Note: every value here is a machine-learned estimate of the named method's result; none was calculated or measured. Some random noise has been added.

The value we adopt for the ML-HSE06 pair binding energy (energy of the isolated neutral defects minus that of the neutral pair) of one Bi atom in place of a host Ge atom as a nearest neighbour of one O atom in an interstitial position in SiGe, ordered as zinc blende (the real alloy is random) is 0.3 eV.
If ML-r2SCAN is used for substitutional N on the Si site at the boundary between Si(001) and a film of Co (remark: an idealized interface), the resulting interface segregation energy (lowest-energy interface site minus semiconductor bulk site) is about -2.49 eV.
In ML-r2SCAN, the relaxed interfacial work of separation associated with the CuAu(101)/MoO2(-101) (tugarinovite structure) boundary decorated with Ti impurities at 8.3e14 cm⁻² (remark: not checked against measurements) is 1.3 J/m².
At the ML-r2SCAN+rVV10 level, the relaxed work of adhesion for the interface between NiAl(110) and rhenium diboride-type ReB2(10-10) containing 1.0e15 S atoms per square centimetre (remark: this method has passed no lab check, and failed one on pairs that react) is 0.6 J/m2.
